Surrogate-model predictions

We ran estimated HSE06 on a single Sn atom replacing Hf in the first coordination shell of the Sc-on-Hf substitution in HfO2 (space group Pca21) and found that its binding energy when E_F lies at the conduction band's bottom is -0.15 eV.
We ran surrogate HSE06 on Au on Si's site next to Pt on Si's site in silicon and found that its reaction energy gain for Au_Si(0) + Pt_Si(0) → Au_Si–Pt_Si(0) is 1.48 eV.
When Re on Ga's site next to Y on Ga's site in wurtzite GaN is calculated with ML-HSE06, the complex binding energy, Re_Ga(+3) + Y_Ga(0) → Re_Ga–Y_Ga(+3) is 0.07 eV.
When the In_Si-N_i pair in 4H-SiC (space group P63mc) is calculated with estimated HSE06, the energy released by the reaction In_Si(0) + N_i(+1) → In_Si–N_i(+1) is 0.98 eV.
When Li on Ga's site next to Se on O's site in InGaZnO4 (space group P2/m) (an ordered alloy) is calculated with estimated HSE06, the fixed-charge binding energy (q = 0) is 2.41 eV.
We ran ML-HSE06 on the Ag_Ga substitutional defect and one K atom in place of a host Ga atom on neighbouring sites in β-Ga2O3 and found that its binding energy when E_F lies at the conduction band's bottom is -1.05 eV.
We ran ML-predicted HSE06 on Zn on In's site next to interstitial Fe in zinc-blende InP (space group F-43m) and found that its stabilization energy of the pair in Zn_In(-1) + Fe_i(+1) → Zn_In–Fe_i(0) is 0.59 eV.
We ran estimated HSE06 on Ba on Zr's site next to Cl on O's site in monoclinic ZrO2 (space group P21/c) and found that its binding energy in the neutral charge state is 4.01 eV.